Neural-network predictions for possibly hypothetical materials.

formula; symmetry; system; functional; remark; result
Al3ScO6; C2/m, monoclinic; neutral Sc-site vacancy (V(Sc)), scandium chemical potential at its upper limit; ML-r2SCAN meta-GGA; -; E_form 15.2 eV
interface of In0.8125Ga0.1875As0.5625P0.4375 with In0.125Al0.875As0.5Sb0.5 on a (110) InP substrate; -; -; ML-HSE06 + SOC; this method failed a lab check; ΔEv (In0.8125Ga0.1875As0.5625P0.4375 relative to In0.125Al0.875As0.5Sb0.5) -0.2 eV
RbNaHfUSb6Ir6; R-3, rhombohedral; -; ML-r²SCAN+rVV10; without LO-TO splitting; top zone-centre optical mode 231 cm^-1
Bi5Y3O8I8; Cmm2, orthorhombic; -; ML-r2SCAN meta-GGA; -; ion-clamped dielectric constant (r²SCAN) 5.8
MnCaSr3O6; R-3c, rhombohedral; -; ML-r²SCAN+U; -; average electron effective mass 7 mₑ
CuBe4AlO6; P63/mmc; (10-11) surface; ML-r²SCAN+U; -; surface formation energy 1.8 J/m²
ordered TiPtSn0.5Si0.5; Pm, monoclinic; Al replacing Si (Al(Si)); ML-r²SCAN with HSE06 band edges; further charges may be stable; trap level Et − Ev (0/-) 0.0 eV
GaInY2Ge; Pmc21, orthorhombic; -; ML-r2SCAN meta-GGA; -; E_form -0.8 eV per atom
Sc2Hg9Ge4F24; P-1, triclinic; -; ML-HSE06 hybrid DFT; -; predicted band gap 0.0 eV
NaPtSe3; P21/c; -; ML-r²SCAN+rVV10; -; average electron effective mass 0.7 mₑ
bilayer LuI(OH)2 (space group 62); -; -; ML-r²SCAN+rVV10; this method failed a lab check; work of separation 0.65 J/m²
Th3Na8SiAs8; P21212, orthorhombic; -; ML-r2SCAN meta-GGA; -; mh* 1.1 mₑ